Predictions of a model fitted to DFT.

ML-r2SCAN+U run on CaMoF4 in I4/mcm finished: energy separation to the next valence band of the same spin = 0.002 eV